{"compound": "ZnH (zinc hydride)", "space_group": "F4̄3m, cubic", "method": "ML-r2SCAN+rVV10", "shear modulus [GPa]": 17}